Estimated by a model fitted to DFT

We ran ML-HSE06 on F on O's site next to Lu on Hf's site in o-HfO2 in Pca21 (remark: shallow levels aren't counted) and found that its location of ε(0/-2) above the valence band edge is 5.62 eV.
When I on the O site beside C replacing an Al atom in α-Al2O3 is calculated with estimated HSE06 (remark: shallow levels aren't counted), the thermodynamic +4/+2 level above the valence band is 0.43 eV.
We ran surrogate HSE06 on P occupying one In site as a nearest neighbour of Mo occupying one In site in bixbyite In2O3 (remark: shallow levels aren't counted) and found that its (+5/+4) level measured from the valence band maximum is 1.18 eV.
When Ga on the Si sublattice adjacent to Ag substituting for C in 4H-SiC is calculated with estimated HSE06 (remark: shallow levels aren't counted), the E(0/-1) − E_VBM is 1.55 eV.